# Neural-network predictions for possibly hypothetical materials

Y₂SiS₅ (P2₁/c, monoclinic), (010) face
functional: ML-r²SCAN
E_vac − E_VBM: 6.43 eV

LuB2N3 (Cmc21), (310) surface
functional: ML-r²SCAN
E_vac − E_VBM: 4.74 eV

TlIn(CO₃)₂ (R3̄, rhombohedral), (21̄1̄6) face
functional: ML-r²SCAN
E_vac − E_VBM: 6.42 eV

MgZn₂Se₃ (Imm2, orthorhombic), (010) face
functional: ML-r²SCAN
E_vac − E_VBM: 6.30 eV